Values estimated by a neural network for possibly hypothetical materials:

We ran ML-r2SCAN+rVV10 with HSE06 band edges on the 1L-WSi$_2$N$_4$/Zn(10$\bar{1}$0) interface (remark: this method failed a lab check) and found that its φ$_{Bn}$ is 1.17 eV.

We ran ML-r2SCAN+rVV10 with HSE06 band edges on the 1L-WSSe (S side down)/Pd(110) interface (remark: this method failed a lab check) and found that its φ$_{Bn}$ is 0.89 eV.

We ran ML-r2SCAN+rVV10 with HSE06 band edges on the 1L-BiOCl/VSe$_2$ interface (remark: this method failed a lab check) and found that its φ$_{Bn}$ is 0.55 eV.

We ran ML-r2SCAN+rVV10 with HSE06 band edges on the 1L-h-BN/TaS$_2$ interface (remark: this method failed a lab check) and found that its φ$_{Bn}$ is 3.99 eV.

When the 1L-WSSe (Se side down)/PdBi$_2$ interface is calculated with ML-r2SCAN+rVV10 with HSE06 band edges (remark: this method failed a lab check), the φ$_{Bn}$ is 0.66 eV.

When monolayer ZrNCl on Ru(0001) is calculated with ML-r2SCAN+rVV10 with HSE06 band edges (remark: this method failed a lab check), the φ$_{Bn}$ is 0.10 eV.

We ran ML-r2SCAN+rVV10 with HSE06 band edges on the 1L-MoTe$_2$/Pd(111) interface (remark: this method failed a lab check) and found that its φ$_{Bn}$ is 0.87 eV.

We ran ML-r2SCAN+rVV10 with HSE06 band edges on the 1L-PdS$_2$/Sb(01$\bar{1}$2) interface (remark: this method failed a lab check) and found that its φ$_{Bn}$ is 0.48 eV.

We ran ML-r2SCAN+rVV10 with HSE06 band edges on the 1L-Sb$_2$Te$_3$/Mo(100) interface (remark: this method failed a lab check) and found that its φ$_{Bn}$ is -0.17 eV.

When the 1L-antimonene/Cu(111) interface is calculated with ML-r2SCAN+rVV10 with HSE06 band edges (remark: this method failed a lab check), the φ$_{Bn}$ is 0.69 eV.

We ran ML-r2SCAN+rVV10 with HSE06 band edges on monolayer Sb2Te3 on PdBi2 (remark: this method failed a lab check) and found that its φ$_{Bn}$ is -0.26 eV.

We ran ML-r2SCAN+rVV10 with HSE06 band edges on the 1L-ZrNCl/Pb(110) interface (remark: this method failed a lab check) and found that its φ$_{Bn}$ is 0.13 eV.

We ran ML-r2SCAN+rVV10 with HSE06 band edges on the 1L-SnS/Pt$_3$Sn(111) interface (remark: this method failed a lab check) and found that its φ$_{Bn}$ is 1.07 eV.

We ran ML-r2SCAN+rVV10 with HSE06 band edges on monolayer Bi2Se3 on Fe(100) (remark: this method failed a lab check) and found that its φ$_{Bn}$ is -0.52 eV.

We ran ML-r2SCAN+rVV10 with HSE06 band edges on the 1L-BiOI/Ag(110) interface (remark: this method failed a lab check) and found that its φ$_{Bn}$ is -0.61 eV.

When monolayer MoSSe (S side down) on Nb(100) is calculated with ML-r2SCAN+rVV10 with HSE06 band edges (remark: this method failed a lab check), the φ$_{Bn}$ is 0.85 eV.